This document contains no calculations or measurements, only machine-learned estimates of what each named method would give. Some random noise has been added.

Estimated bulk-to-interface transfer energy (dopant energy at the best interface site minus that in the semiconductor) for substitutional C at the interface that Si(110) forms with In (remark: an idealized interface) (ML-DFT (r2SCAN)): -0.5 eV.
ML-DFT (r2SCAN) | YOF(0001) covered first with Cl at a coverage of 1/4 ML and then with Co(0001) (remark: not checked against measurements) | separation energy per unit area (after relaxation, impurity kept on the side that minimizes the energy) | about 0.1 J/m²
For one vanadium atom in an interstitial position located at the SiGe(110)/V (bcc) boundary (remark: an idealized interface), we find the ML-DFT (r2SCAN) interfacial segregation energy to be -2.9 eV.
When a Mn_i-P_O pair in alpha-Al2O3 (No. 167) is treated with ML-hybrid DFT (HSE06), the binding energy E_b (neutral pair from neutral constituents, positive means attraction) is 5.1 eV.
